At the ML-r2SCAN with HSE06's shift level, a-La$_{0.55}$Si$_{0.45}$O$_{1.574}$N$_{0.1}$ (remark: a learned potential made the glass; this method failed a lab check) shows an estimated Tauc optical gap of 5.29 eV.

According to ML-r2SCAN with HSE06 band edges, Ni$_{Hg}$ in Cu$_2$HgSiAu$_2$S$_2$ (C2) (remark: further charges may be stable) has an acceptor level (-1/0) above E$_v$ of 0.72 eV.

According to ML-r2SCAN+D3, amorphous Ge22As13Te65 (remark: a learned potential made the glass) has an estimated bandgap energy with band tails omitted of 0.97 eV.

At the ML-HSE06 hybrid DFT level, the (001) surface of Sr2GeTe2S2 (P21/m) (from the bulk band edges) shows an E$_{vac}$ − E$_{VBM}$ of 3.82 eV.